Formula; Space group; Theory; Remark; Result
bismuth sulfide (BiS2); Cmc21; ML-HSE06 hybrid DFT; -; predicted band gap 1.65 eV
Pd(111) contact to 1L-PtS2; -; ML-r2SCAN+rVV10 with HSE06 band edges; this method failed a lab check; electron barrier 1.26 eV